# Properties predicted by machine learning for real and hypothetical materials

Compound  Symmetry  Method  Remark  Estimated VBM–CBM gap [eV]
Zr8Cd3Pd3Se12S10  P21, monoclinic  ML-HSE06  -  1.03
Mg15BeHg4Te4Se16  I-4, tetragonal  ML-GW (G0W0@r²SCAN)  -  2.89
FeVS  Pnma, orthorhombic  ML-GW (G0W0@HSE06)  -  0.26
Cs10Li2Ti4SiO16  Pc, monoclinic  ML-HSE06  -  5.18
Be49C17N10  F-43m  ML-HSE06  -  2.12
Li6Ru2O7  P-1, triclinic  ML-HSE06  -  1.49
CaLaAl2O5F  Pmma  ML-HSE06  -  5.57
Tl2MgSnO4  Pmn21, orthorhombic  ML-HSE06  -  1.94
CuIn5Se4S4  C2, monoclinic  ML-HSE06  -  1.32
K2Mo2O7  Cmce, orthorhombic  ML-HSE06  -  5.04
ordered Li3NpSc2Te0.75Se5.25  Ama2, orthorhombic  ML-GW (G0W0@r²SCAN)  -  1.41
Ag4GaSb  P4/mmm, tetragonal  ML-HSE06  -  0.00
DyCrO4(OH)  P21/c, monoclinic  ML-HSE06  4f levels left out  3.91
AlSiO2(AsO4)  P1, triclinic  ML-HSE06  -  6.10
Pr5As2O10Cl  C2/m, monoclinic  ML-HSE06  4f levels left out  4.42
CaCo2O(BO3)2  R32, rhombohedral  ML-HSE06  -  3.61